Machine-learning estimates, not calculations

PbTe (111) [Fm-3m] on top of ZnSe (111)A [F-43m] | ML-predicted r²SCAN+rVV10 | interfacial work of separation: 0.4 J/m²
Hf2Si (001) [I4/mcm] on top of V3Ge (100) [Pm-3n] | ML-predicted r²SCAN+rVV10 | interfacial work of separation: 4.4 J/m²
Zr3O (10-11) [R-3c] on top of Nb3B2 (100) [P4/mbm] | ML-predicted r²SCAN+rVV10 | interfacial work of separation: 4.1 J/m²
Cu (110) [Fm-3m] on top of KErS2 (10-14) [R-3m] | ML-predicted r²SCAN+rVV10 (remark: this method failed a lab check: work of separation) | interfacial work of separation: 1.1 J/m²